{"formula": "orthorhombic Hf2ZrNi4Si4", "sg": "Immm", "xc": "ML-GGA-PBEsol", "tensile modulus [GPa]": 297}